Crystal & Space group & System & Functional & Dissolution energy from the elemental solute [eV] \\
\hline
hafnium metal & P6₃/mmc, #194 & phosphorus dissolved at low concentration & ML-r²SCAN & -0.8 \\